crystal & symmetry & theory & mean electron effective mass [m_e] \\
\hline
LiBaTbBr$_6$ & P$\bar{3}$1c, no. 163 & ML-r2SCAN+rVV10 & 3.4 \\
C14H13TiN3OSe & P-1 & ML-r2SCAN+rVV10 & 9.1 \\
K$_2$LiSbS$_4$ & I$\bar{4}$2m, no. 121 & ML-r2SCAN+rVV10 & 0.82 \\
Na3Zn5As5 & P63 & ML-r2SCAN+rVV10 & 0.219 \\
C15H11Cl2N3Mg & C2/c & ML-r2SCAN+rVV10 & 5.8 \\
Sr2In2Sn2As5P & I-42d & ML-r2SCAN+rVV10 & 0.120 \\
Sr$_4$HfTiO$_8$ & C2/m, no. 12 & ML-r²SCAN & 0.93 \\
RbPtH & Cmcm & ML-r2SCAN+rVV10 & 0.45 \\
K$_2$Rb$_2$ReOsF$_{16}$ & P1, no. 1 & ML-r²SCAN & 35 \\
Rh(PO3)3 & P21/c & ML-r2SCAN+rVV10 & 5.0 \\
Ra$_2$HCl$_2$F & P4/nmm, no. 129 & ML-r²SCAN & 0.60 \\
SrLaAgS3 & Pnma & ML-r2SCAN+rVV10 & 1.00 \\
RbEuZnO$_3$ & Cmcm, no. 63 & ML-r²SCAN & 12.3 \\
GeSiTe$_3$ & R3, no. 146 & ML-r²SCAN & 0.69 \\
Cs$_2$Mn$_2$CrO$_6$ & C2, no. 5 & ML-r2SCAN+U & 9.2 \\
Ba$_2$(O$_2$)F$_2$ & C2/m, no. 12 & ML-r²SCAN & 1.18 \\
Ge$_5$Te$_4$S & I4/mmm, no. 139 & ML-HSE06 + spin-orbit coupling & 0.163 \\
zinc metaphosphate (ZnP$_2$O$_6$) & C2/c, no. 15 & ML-r2SCAN+rVV10 & 0.49 \\
LiY$_6$InSeS$_{10}$ & R3m, no. 160 & ML-r2SCAN+rVV10 & 0.43 \\
Ba2Hf3S8 & C2/m & ML-r2SCAN+rVV10 & 0.87 \\
SrAcO(PO$_4$) & C2/c, no. 15 & ML-r²SCAN & 0.48 \\
Tm$_2$Te$_5$O$_{13}$ & P$\bar{1}$, no. 2 & ML-r2SCAN+rVV10 & 1.50 \\
C$_{13}$H$_{15}$BrO$_7$ & P1, no. 1 & ML-r2SCAN+rVV10 & 8.8 \\
Ba$_8$ZrTi$_6$CO$_{24}$ & P6$_3$/mmc, no. 194 & ML-r2SCAN, without spin-orbit coupling, over all directions & 3.6 \\
AgGaSiSe$_4$ & P1, no. 1 & ML-r2SCAN+rVV10 & 0.263 \\
barite-type cesium perchlorate & - & ML-r²SCAN & 0.56 \\
YTeO$_3$(NO$_3$) & Cmce, no. 64 & ML-r2SCAN+rVV10 & 6.0 \\
PaOCl2 & Pbam & ML-r²SCAN & 11.8 \\
ZnMnGeO$_4$ & Imma, no. 74 & ML-r2SCAN+U & 0.29 \\
La$_2$MoO$_5$ & I4/m, no. 87 & ML-r2SCAN+U & 3.6 \\
Rb$_2$PdSe$_2$ & Immm, no. 71 & ML-r2SCAN+rVV10 & 0.75 \\
Sr$_3$TiCo$_2$Br$_3$O$_5$ & Fdd2, no. 43 & ML-r2SCAN+U & 8.4 \\